Values estimated by a neural network for real and hypothetical materials (not first-principles results).

Crystal; Space group; Case; Functional; Result
Ir5HfTa4; P4/mmm; -; ML-r²SCAN; daylight through a 10 nm film 22 %
VAlAsO6; P4_2nm; -; ML-r²SCAN+U and HSE06; largest thickness coupling k2 0.1 %
Ge6OV; P-31c; -; ML-r²SCAN; mean sound speed 3.6 km/s
C12H12N4; C2/c; -; ML-r²SCAN + spin-orbit coupling; valence spin splitting coefficient α 0.000 eV Å
AsO2; P-1; -; ML-r²SCAN+rVV10; transverse sound speed 2.4 km/s
ZnNi4GaP; P4/mmm; -; ML-r²SCAN; resistivity times mean free path along best axis 9 ×10⁻¹⁶ Ω m²
Sr4AsTe2Br; I4/mmm; point defect V_As^{0}; ML-r²SCAN+rVV10; change of the net moment by a vacancy 0.88 μB
ZrNbSb2; P4/nmm; -; ML-r²SCAN; permittivity at 633 nm (ε2) 22
InMnCe3S7; P6_3; -; ML-r²SCAN; hole density of states mass 19 m_e
BaLu2O4; Pnma; -; ML-r²SCAN; elastic constant (C44) 72 GPa
Ac3Ta2N5S2; I4/mmm; (103) surface; ML-r²SCAN; tensile surface stress averaged over directions 1.4 N/m
AuCu2Zr3; P-3; -; ML-r²SCAN; wavelength (dip in reflectance) 446 nm
ordered Mg0.25Zn0.75WO4; Cc; -; ML-r²SCAN+rVV10; highest longitudinal phonon frequency at gamma 943 cm-1
Y4Lu2B12Ir11Ru4; Fm-3m; -; ML-r²SCAN; reflectance (450 nm) 46 %
Sr3Ba9I16Br8; Amm2; -; ML-r²SCAN + spin-orbit coupling; valence spin splitting 0.0 meV
AmCs2Br4; I4/mmm; -; ML-r²SCAN+rVV10 shifted to the HSE06 gap; refractive index at 589 nm (across c) 1.8
niobium(II) sulfide; P6_3/mmc; -; ML-r²SCAN; reflectance (550 nm) 56 %
CaLa2GeB3Pd7; I4/m; -; ML-r²SCAN; elastic constant (C44) 36 GPa
RuO2; P42/mnm; neutral Ru vacancy, Ru-rich; ML-r²SCAN; unrelaxed formation energy 6 eV
InMn28; I-43m; -; ML-r²SCAN; Young's modulus 121 GPa
Li3ErIn3Sn3Pt4; F-43m; -; ML-r²SCAN; cohesive energy with spin-orbit coupling 4.0 eV/atom
trigonal SnS2 (0001) covered by orthorhombic YAlO3 (100); -; -; ML-r²SCAN+rVV10; interface dipole 0.1 eV
Zn3Rh4Ca2Sb; P-4m2; -; ML-r²SCAN; mean interband ε2 from 800 to 2500 nm 40
Cs2NaH4; R-3m; -; ML-r²SCAN and HSE06; electronic polarisability 16 Å³ per formula unit